Rough figures, taken from calculations and perturbed at random.

Within approximate PBE0, the (-3/-2) defect level above the top of the valence band for a carbon–lithium defect pair (C_N–Li_Al) in wurtzite AlN (remark: C_N–Li_Al can rearrange into a lower defect) comes to 4.4 eV.
Checked the approximate DFT-r2SCAN (+1/+2) defect level above the top of the valence band for As on N's site next to O on N's site in wurtzite GaN (P63mc) and got about -0.5 eV.
The value we adopt for the approximate DFT-HSE06 (-1/0) defect level above the top of the valence band of an oxygen–silicon defect pair (O_N–Si_N) in beta-Si3N4 is 4.20 eV.
The approximate DFT-r2SCAN number for the (0/+1) defect level above the top of the valence band of Mg on Al's site next to interstitial H in wurtzite AlN (P63mc) is -0.2 eV.
